Properties predicted by machine learning for possibly hypothetical materials (not simulated directly).

[ML-r2SCAN+rVV10] melt-quenched amorphous Si₅₉C₂₇O₁₄ (ρ = 2.295 g/cm³) (remark: a learned potential made the glass): Young's modulus E = 132 GPa
[ML-r2SCAN+rVV10] amorphous B37H37N14Si12 at 2.345 g/cm³ (remark: a learned potential made the glass): Young's modulus E = 208 GPa
[ML-r2SCAN+rVV10] melt-quenched amorphous Nb₂O₅-TiO₂-GeO₂ (31.6 mol% Nb₂O₅ and 25 mol% GeO₂, balance TiO₂) (remark: a learned potential made the glass): Young's modulus E = 78 GPa
[ML-r2SCAN+rVV10] melt-quenched amorphous P₂O₅-Al₂O₃ (36 mol% Al₂O₃, balance P₂O₅) (remark: a learned potential made the glass): Young's modulus E = 62 GPa